Al10V2Fe5Au16 (C2/m, monoclinic) / ML-DFT (r2SCAN) / formation energy with spin-orbit coupling -0.28 eV/atom
Ca2GaYO5 (Cmc21) / ML-r2SCAN shifted to the HSE06 gap / direct absorption at 589 nm 0.0 per μm
Sr2Mg6Ge3 (P-62m, hexagonal) / ML-DFT (r2SCAN) / wavelength (dip in reflectance) 616 nm
ErNb3O9 (P21/m) / ML-DFT (r2SCAN) / Poisson ratio 0.254
Ba4Au3Ge (Pmm2, orthorhombic) / ML-DFT (r2SCAN) / interband ε2 (5 eV) 5.45
Ba3Tc2Ni7Ge4Pt3 (P-4m2, tetragonal) / ML-DFT (r2SCAN) / Poisson ratio 0.320
SrAuLaTe2S (P-1, triclinic) / ML-r2SCAN+rVV10 and r2SCAN / strongest infrared line's intensity 324 km/mol
PbTeI2 (P-1, triclinic) / ML-DFT (r2SCAN) / r2SCAN gap without the coupling 1.53 eV